Surrogate-model predictions

Within ML-r²SCAN+rVV10, W5Si3-structured pentatungsten trisilicide (101) covered by lead(001) (remark: this method has passed no lab check, and failed one on pairs that react) is found to have a work of separation of 1.9 J/m².

Fd-3m LaPt2(111) on P63/mmc RhTe(10-10) was studied in ML-r²SCAN+rVV10, where its work of separation equals 2.22 J/m².

Within ML-r²SCAN+rVV10, F-43m BeTe(100) on Fm-3m BaO(100) is found to have a work of separation of 1.72 J/m².

tetragonal iron platinum (101)/cubic strontium fluoride (111) was studied in ML-r²SCAN+rVV10 (remark: this method failed a lab check: work of separation), where its work of separation equals 0.51 J/m².

hexagonal zirconium(0001)/hexagonal SrPd5(10-10) was studied in ML-r²SCAN+rVV10, where its work of separation equals 4.83 J/m².

titanium disilicide (010) (Cmcm)/cubic aluminum phosphide (110) was studied in ML-r²SCAN+rVV10 (remark: this method failed a lab check: work of separation), where its work of separation equals 1.78 J/m².

α-Ta(110)/orthorhombic strontium pyrotantalate (010) was studied in ML-r²SCAN+rVV10 (remark: this method failed a lab check: work of separation), where its work of separation equals 1.45 J/m².

tetragonal tantalum phosphide (001)/orthorhombic scandium monosilicide (111) was studied in ML-r²SCAN+rVV10, where its work of separation equals 3.9 J/m².

orthorhombic antiperovskite Ba3GeO(010)/tetragonal barium tungstate (112) was studied in ML-r²SCAN+rVV10, where its work of separation equals 0.93 J/m².

B2 HoRh(111)/hexagonal beryllium oxide (0001)A was studied in ML-r²SCAN+rVV10 (remark: this method failed a lab check: work of separation), where its work of separation equals 2.06 J/m².

C2221 BaNb2O6(010) on P21/m HfSe3(001) was studied in ML-r²SCAN+rVV10, where its work of separation equals 0.27 J/m².

Within ML-r²SCAN+rVV10, cubic cobalt aluminide (100)/cubic tantalum nitride (100) is found to have a work of separation of 4.25 J/m².

Within ML-r²SCAN+rVV10, NaTl-type LiGa(111)/orthorhombic barium hydride (100) (remark: this method failed a lab check: work of separation) is found to have a work of separation of 0.87 J/m².

orthorhombic Cu2SnTe3(101)/fcc rhodium(111) was studied in ML-r²SCAN+rVV10, where its work of separation equals 2.42 J/m².

cubic V3Sb(110)/cubic LaPb3(110) was studied in ML-r²SCAN+rVV10, where its work of separation equals 3.07 J/m².

orthorhombic platinum silicide (100)/cubic barium zirconate (100) was studied in ML-r²SCAN+rVV10 (remark: this method failed a lab check: work of separation), where its work of separation equals 1.98 J/m².